Machine-learning estimates, not calculations

Formula  Method  Remark  Work per unit area to separate the interface into two free surfaces [J/m²]
LaMg (100)/BP (100) interface  ML-predicted r2SCAN+rVV10  this method failed a lab check: work of separation  3.15